# Properties predicted by machine learning for possibly hypothetical materials (not first-principles results)

We ran ML-r2SCAN meta-GGA on ordered LaGa₁.₅Al₁.₅ (space group Pm) and found that its sunlight absorbed by an opaque piece is 35.9 %.